Values estimated by a neural network.

[ML-r²SCAN] V2Ga5/diamond(001) Schottky junction: interfacial energy = 4.01 J/m^2
[ML-r²SCAN] Gd3Si5/aluminum nitride (10-10) Schottky junction: interfacial energy = 1.55 J/m^2
[ML-r²SCAN] MoN on Si(110): interfacial energy = -3.06 J/m^2
[ML-r²SCAN] Zr3Si2/gallium nitride (000-1) Schottky junction: interfacial energy = 0.02 J/m^2